1. Cs2RbIrO6 (cesium rubidium iridium oxide) (Fm-3m), at T = 300 K: ML-r2SCAN isotopically pure lattice thermal conductivity 1.75 W/(m K)
2. Zr2CoRh (P21/m): ML-r2SCAN plasma frequency 2.74 eV
3. (HCl)(Cl2) (P-1), (001) facet: ML-r²SCAN+rVV10 ionization energy 7.18 eV
4. YInO3/Bi0.5La0.5GaO3 interface, pseudomorphic on SrZr0.5Sn0.5O3(001): an ML model of a dielectric-dependent hybrid + spin-orbit coupling (remark: this method failed a lab check) hole barrier from the first layer into the second -0.45 eV
5. amorphous Ta85Ti15 oxide: ML-r2SCAN (remark: a learned potential made the glass) static dielectric constant 20.4
6. SrTiN2 (strontium titanium nitride) (P21/c), interstitial N: ML-HSE06 (remark: further charges may be stable) transition level above valence band (0/-1) 1.55 eV
7. 1L-MoS2/CuZn (110) interface: ML-r²SCAN+rVV10 with HSE06 band edges (remark: this method failed a lab check) electron barrier 0.47 eV
8. cubic Yb (110) on top of hexagonal CdSe (10-10): ML-r²SCAN+rVV10 (remark: this method failed a lab check) work of separation 1.77 J/m²
9. La2Ag2O2TeSe (P4mm), Zr atom occupying a La lattice site: ML-r²SCAN with HSE06 band edges (remark: further charges may be stable) transition level above valence band (+1/0) 1.79 eV
10. Gd3MgHO5 (Cmc21), interstitial Mg: ML-r²SCAN with HSE06 band edges (remark: further charges may be stable) transition level above valence band (+1/0) 4.28 eV
11. Sr-Y-Ag compound Sr2YAg (Pnma): ML-r2SCAN estimated band gap 0.00 eV
12. Ti4Bi5Sb3O24 (Pna21): ML-r²SCAN+rVV10 bulk modulus 133 GPa
13. Er-Zn-Al compound ErZnAl (P63mc): ML-r2SCAN plasma frequency 3.03 eV
14. W88Fe3Ta2P7 glass: ML-r2SCAN (remark: a learned potential made the glass) formation energy 0.32 eV/atom
15. Ag4BiSb (silver bismuth antimonide) (F-43m): ML-r2SCAN plasma frequency 5.47 eV
16. Y6AlGa2Ni2Rh (P21/m): ML-r2SCAN bulk modulus 75 GPa
17. NiAl10O16 (nickel aluminum oxide) (R3m), (11-20) facet: ML-r2SCAN surface energy 1.88 J/m²
18. P-31m Ta2N(10-10) on Fd-3m Gd2Ti2O7(100): ML-r²SCAN+rVV10 with HSE06 band edges (remark: this method failed a lab check; 4f levels left out) electron barrier 0.46 eV
19. La2Sc3Ti10V5C20 (R3m): ML-r2SCAN plasma frequency 2.34 eV
20. La2Zr3In3Cu5Ag (110) surface (P4mm): an ML model of the study of adsorption in HSE06 (starting from r²SCAN's structures) adsorption energy of Cl by HSE06 -2.68 eV
21. LaBSe3 (P21/c), (010) surface, from the bulk band edges: ML-r2SCAN ionization energy 5.61 eV
22. ZnAs2 (C2/c), Zn migration by the vacancy mechanism, charge: 2, path: the easiest: ML-HSE06 on a learned potential's paths migration barrier 1.21 eV
23. KHCl2 (I4/mcm): ML-r²SCAN+rVV10 electron effective mass 0.44 electron masses
24. Na2YInS4 (sodium yttrium indium sulfide) (P2/m), (001) facet: ML-r²SCAN+rVV10 surface energy 0.60 J/m²